# Surrogate-model predictions for real and hypothetical materials (not first-principles results)

Calculations on the interface of PbZrₓGe₁₋ₓO₃ (x = 0.5) with SrₓCa₁₋ₓSnO₃ (x = 0.5), (001) orientation, at the in-plane lattice constant of SrTiO₃ with an ML model of a dielectric-dependent hybrid+SOC (remark: this method failed a lab check) yield a valence-band offset (first layer minus the second layer) of 1.56 eV.

Calculations on the interface of KTaO₃ with BiLuO₃, (001) orientation, at the in-plane lattice constant of Ba₀.₅Pb₀.₅SnO₃ with an ML model of a dielectric-dependent hybrid+SOC (remark: this method failed a lab check) yield a valence-band offset (first layer minus the second layer) of -0.81 eV.

With an ML model of a dielectric-dependent hybrid+SOC, we obtain for the interface of KTaₓNb₁₋ₓO₃ (x = 0.5) with PbTiO₃, (001) orientation, at the in-plane lattice constant of Na₀.₅Ag₀.₅Ta₀.₅Nb₀.₅O₃ (remark: this method failed a lab check) a valence-band offset (first layer minus the second layer) of -1.25 eV.

Calculations on the interface of LaAlₓBi₁₋ₓO₃ (x = 0.75) with KNbO₃, (001) orientation, at the in-plane lattice constant of SrTiO₃ with an ML model of a dielectric-dependent hybrid+SOC (remark: this method failed a lab check) yield a valence-band offset (first layer minus the second layer) of 0.40 eV.

Calculations on the interface of KNbO₃ with PbZrO₃, (001) orientation, at the in-plane lattice constant of KNbO₃ with an ML model of a dielectric-dependent hybrid+SOC (remark: this method failed a lab check) yield a valence-band offset (first layer minus the second layer) of -0.74 eV.

With an ML model of a dielectric-dependent hybrid+SOC, we obtain for LaInO3/NaSbO3 on PbZr0.75Sn0.25O3(001) (remark: this method failed a lab check) a valence-band offset (first layer minus the second layer) of 0.52 eV.

Calculations on the interface of SrHfO₃ with SrHfₓSn₁₋ₓO₃ (x = 0.5), (001) orientation, at the in-plane lattice constant of LaInO₃ with an ML model of a dielectric-dependent hybrid+SOC (remark: this method failed a lab check) yield a valence-band offset (first layer minus the second layer) of 0.13 eV.

With an ML model of a dielectric-dependent hybrid+SOC, we obtain for Sr0.5Pb0.5Sn0.75Ti0.25O3/PbSnO3 on Ba0.5Sr0.5Hf0.25Sn0.75O3(001) (remark: this method failed a lab check) a valence-band offset (first layer minus the second layer) of 0.03 eV.